Values estimated by a neural network for possibly hypothetical materials.

Within ML-r2SCAN meta-GGA, LaF$_3$ in P6$_3$/mmc, no. 194 is found to have an enthalpy of formation of -3.92 eV per atom.
the Au(100)–ML ZrS$_2$ interface was studied in ML-r2SCAN+rVV10, where its unrelaxed W$_{sep}$ equals 0.73 J m⁻².
Within ML-r2SCAN, quasi-harmonic to first order, TaTc3SnIr in R-3m is found to have a r2SCAN-calculated average linear thermal expansivity at room temperature of 6.9 ppm/°C.
P63/mmc Hf(10-11) on I-42d CuBSe2(110) was studied in ML-r2SCAN+rVV10 (remark: this method failed a lab check), where its W$_{sep}$ equals 2.75 J m⁻².
Within ML-r2SCANh, Ti$_7$RuO$_{16}$ in P2$_1$/c, no. 14 is found to have an enthalpy of formation of -3.09 eV per atom.
Ac$_{10}$Bi$_5$Ir$_3$Rh$_2$O$_{40}$ in P-1, no. 2 was studied in ML-r2SCANh (remark: without LO-TO splitting), where its highest optical phonon frequency at Γ equals 726 cm-1.
germanium-arsenic-selenium-sulfur glass (30 at.% Ge, 22 at.% As, 33 at.% Se and 15 at.% S) was studied in ML-r2SCAN meta-GGA (remark: a learned potential made the glass), where its ε(0) equals 11.9.
the amorphous SiO$_2$/HfO$_2$ interface modified by an oxide layer of 75 at.% Eu and 25 at.% Ge on a cation basis was studied in ML-r2SCAN meta-GGA (remark: a learned potential made the glass; this method failed a lab check; the HfO2 is largely crystalline), where its V$_t$ shift equals -0.363 V.
Within ML-r2SCAN+rVV10 with HSE06 band edges, BP(110) with a LiI(100) overlayer is found to have a VBM of the film relative to the substrate of -1.16 eV.
Within ML-r2SCAN+rVV10, amorphous Hf69Zr16Pb15 oxide (remark: a learned potential made the glass) is found to have a formation energy per atom (E$_{form}$) of -3.45 eV per atom.
Within ML-HSE06 hybrid DFT, BaSr$_3$B$_2$P$_4$O(0 1 0) in Cmce, no. 64 (from the bulk band edges) is found to have an ionization potential (IP) of 3.83 eV.
Within an ML model of a dielectric-dependent hybrid+SOC, the PbGe$_{0.5}$Hf$_{0.5}$O$_3$/Sr$_{0.5}$Ba$_{0.5}$HfO$_3$ interface, coherently strained to (001)-oriented LaAl$_{0.25}$Sc$_{0.75}$O$_3$ (remark: this method failed a lab check) is found to have a CBM of the second layer relative to the first layer of 1.64 eV.